Approximate values from a learned model for known or invented materials (not first-principles results)

Q: What does ML-r²SCAN with HSE06 band edges give for lithium at the magnesium position in MgCaGe (Pnma) (defect formation energy minimized over growth conditions) (remark: further charges may be stable)?
A: The formation energy with the Fermi level at midgap is -0.29 eV.

Task: estimate the ML model of the study of a defect (r²SCAN, against HSE06's band edges) result for iridium at the lanthanum position in BiLaO3 (R3c) (remark: further charges may be stable).
Answer: defect formation energy (DFE) with E_F at the center of the band gap, under defect-favoring growth conditions 2.07 eV

Task: estimate the ML-r²SCAN+rVV10 with HSE06 band edges result for a lanthanum-on-gold antisite defect in AlAuLa2Te5 (Cmc21) (defect formation energy minimized over growth conditions) (remark: further charges may be stable).
Answer: formation energy with the Fermi level at midgap 2.15 eV

Q: What does ML-r²SCAN with HSE06 band edges give for a zinc monovacancy in TiZnO3 (R-3c) (defect formation energy minimized over growth conditions) (remark: further charges may be stable)?
A: The formation energy with the Fermi level at midgap is 0.85 eV.

Task: estimate the ML model of the study of a defect (r²SCAN+rVV10, against HSE06's band edges) result for oxygen in an interstitial position in InSiTe3 (P-31m) (remark: further charges may be stable).
Answer: defect formation energy (DFE) with E_F at the center of the band gap, under defect-favoring growth conditions 2.40 eV

Q: What does an ML model of the study of a defect (r²SCAN+rVV10, against HSE06's band edges) give for iron at the tin position in SnCdAg2Se2O2 (C2) (remark: further charges may be stable)?
A: The defect formation energy (DFE) with E_F at the center of the band gap, under defect-favoring growth conditions is 1.17 eV.

Task: estimate the ML-r²SCAN with HSE06 band edges result for an aluminum monovacancy in ordered Ga1.5Al0.5O3 (R-3) (defect formation energy minimized over growth conditions) (remark: further charges may be stable).
Answer: formation energy with the Fermi level at midgap 4.10 eV

Task: estimate the ML-r²SCAN with HSE06 band edges result for aluminum at the silicon position in Sr2Si (Pnma) (defect formation energy minimized over growth conditions) (remark: further charges may be stable).
Answer: formation energy with the Fermi level at midgap 0.52 eV

Task: estimate the ML model of the study of a defect (r²SCAN, against HSE06's band edges) result for B on Si's site in Be2SnSiAs4 (I-4) (remark: further charges may be stable).
Answer: defect formation energy (DFE) with E_F at the center of the band gap, under defect-favoring growth conditions 0.62 eV

Task: estimate the ML-r²SCAN with HSE06 band edges result for a carbon monovacancy in Al3C2N (P63mc) (defect formation energy minimized over growth conditions) (remark: further charges may be stable).
Answer: formation energy with the Fermi level at midgap 0.68 eV

Task: estimate the ML-r²SCAN+rVV10 with HSE06 band edges result for Sn vacancy in RbSn2Cl5 (I4/mcm) (in the growth that favours it most) (remark: further charges may be stable).
Answer: formation energy with the Fermi level at midgap 0.45 eV

Task: estimate the ML-r²SCAN with HSE06 band edges result for magnesium in an interstitial position in AgGeSbO5 (C2/c) (defect formation energy minimized over growth conditions) (remark: further charges may be stable).
Answer: formation energy with the Fermi level at midgap 1.94 eV